Values estimated by a neural network for known or invented materials (not first-principles results).

orthorhombic MgAl3SiAs5 (011) surface (C222, orthorhombic) by ML-r2SCAN+rVV10 => ionization potential (IP) 5.39 eV
Ho2Si3C2O13 (Cmc21), (130) surface by ML-r2SCAN+rVV10 (remark: 4f levels left out) => ionization potential (IP) 6.77 eV
rhombohedral LaOI (01-12) surface (R-3m, rhombohedral) by ML-r2SCAN+rVV10 => ionization potential (IP) 5.85 eV
tetragonal CuH13C12N11 (201) surface (P-42_1m, tetragonal) by ML-r²SCAN => ionization potential (IP) 6.18 eV
tetragonal BaMnPF (101) surface (P4/nmm, tetragonal) by ML-r²SCAN => ionization potential (IP) 3.75 eV
monoclinic Ba3Sn2As4 (001) surface (C2/c, monoclinic) by ML-r²SCAN => ionization potential (IP) 3.76 eV
monoclinic Sr6Ca3Pr8Sm4O27 (201) surface (C2/m, monoclinic) by ML-r2SCAN+rVV10 (remark: 4f levels left out) => ionization potential (IP) 4.67 eV
monoclinic Ba3Sb2S7 (20-1) surface (C2/c, monoclinic) by ML-r2SCAN+rVV10 => ionization potential (IP) 4.77 eV